# A fitted model's guesses

compound	space group	system	theory	remark	ionization potential (IP) [eV]
B4Se3S3(0001) surface	P-62c, no. 190	-	ML-r²SCAN	-	5.94
NiPt2O5(110) surface	Cmcm, no. 63	-	ML-r²SCAN	-	5.88
Ca2Ge3O8	P63mc	(0001) surface	ML-r2SCAN+U	-	3.65
MgV2Co3Sb3(031) surface	Imm2, no. 44	-	ML-r²SCAN	-	4.22
CsSe4S5(100) surface	P-1, no. 2	-	ML-r²SCAN	-	5.12
CaAl2Te4(100) surface	P4/nbm, no. 125	-	ML-r2SCAN+rVV10	-	5.97
BeTiN2	Pna21	(120) surface	ML-r²SCAN	-	4.95
NaLi3TiSSe3(100) surface	Pnma, no. 62	-	ML-r2SCAN+rVV10	-	5.47
Rb2Cu2ZrSe4(131) surface	C222, no. 21	-	ML-r2SCAN+rVV10	-	4.14
YBi3Te6(10-1) surface	P2_1/m, no. 11	-	ML-r2SCAN+rVV10	-	4.74
CsKPbTiO4(02-21) surface	R3, no. 146	-	ML-r²SCAN	-	4.07
SrMg2Se3(101) surface	I4/mmm, no. 139	-	ML-r2SCAN+rVV10	-	5.21
ErBO3	Pnma	(121) surface	ML-r²SCAN	4f levels left out	6.47
BeBi2S4(100) surface	I-4, no. 82	-	ML-r²SCAN	-	5.75
RbNdTi2O6(110) surface	Fm-3m, no. 225	-	ML-r2SCAN+rVV10	4f levels left out	6.08
Ba2CuTeO6(111) surface	Fm-3m, no. 225	-	ML-GGA-PBEsol	-	4.49
lithium zirconium nitride(112) surface	I4_1/acd, no. 142	-	ML-r²SCAN	-	3.18
Sr9Zn3Ge4Te12Se4(010) surface	P-1, no. 2	-	ML-r²SCAN	-	4.51
Ca2PbTiO6(100) surface	P2_1, no. 4	-	ML-r²SCAN	-	6.36
Rb2Se3	Cmc21	(010) surface	ML-r2SCAN+rVV10	-	3.58
InAl4As5	I-4	(100) surface	ML-r2SCAN+rVV10	-	5.55
CaTmMgTaO6(001) surface	P2_1, no. 4	-	ML-r²SCAN	4f levels left out	5.33
InMoTe3(001) surface	Pm, no. 6	-	ML-r2SCAN+rVV10	-	4.89
C4H16B10(100) surface	C2/c, no. 15	-	ML-r2SCAN+rVV10	-	6.85
barium orthothiosilicate(110) surface	P2_1/c, no. 14	-	ML-r2SCAN+rVV10	-	4.60
Ra2LaBiO6(01-12) surface	R-3, no. 148	-	ML-r²SCAN	-	4.17
Cs2HgSiS4	I-42m	(102) surface	ML-r2SCAN+rVV10	-	4.44
MgSi2Se5(018) surface	Pmma, no. 51	-	ML-r2SCAN+rVV10	-	5.73
Zn2Sc2O5(01-18) surface	R3m, no. 160	-	ML-r²SCAN	-	5.42
LiBaAgSiO4(100) surface	I-4, no. 82	-	ML-r2SCAN+U+rVV10	-	5.44
GaSi2S	P-421m	(101) surface	ML-r²SCAN	-	5.17
Er2Ge2O7	Fd-3m	(211) surface	ML-GGA-PBEsol	4f levels left out	5.66